ML estimates for real and hypothetical materials (not first-principles results):

Q: What does ML-r2SCAN+U+rVV10 and HSE06 give for C4H6CuO6 (P21/c)?
A: The εs is 4.3.

Task: estimate the ML-r2SCAN, quasi-harmonic to first order result for IrNi3 (Pm-3m).
Answer: average linear CTE at 300 K (r2SCAN) 10 ppm/K

Task: estimate the ML-DFT-r2SCAN result for Sc2Rh4PdAs3 (P-4m2).
Answer: enthalpy of formation -0.8 eV/atom

Task: estimate the ML-r2SCAN+rVV10 with HSE06 band edges result for Fm-3m Cu(100) on I-42d AgInS2(101) (remark: this method failed a lab check).
Answer: Ec − EF at the interface 0.2 eV